* Sr3Sc2Cu9 (Immm): ML-r2SCAN formation energy -0.05 eV/atom
* amorphous Ti59Ta23Al18 oxide: ML-r2SCAN+rVV10 (remark: a learned potential made the glass) density 4.97 g/cm³